Surrogate-model predictions

compound & method & remark & work of separation per unit area [J m-2] \\
\hline
I41md NbP(101) on I4/mcm Ba3SiO5(112) & ML-estimated r2SCAN+rVV10 & this method failed a lab check: work of separation & 0.81 \\
CaCd2Sb2 (10-11) (P-3m1) deposited on BaGeF6 (11-20) (R-3m) & ML-estimated r2SCAN+rVV10 & - & 0.39 \\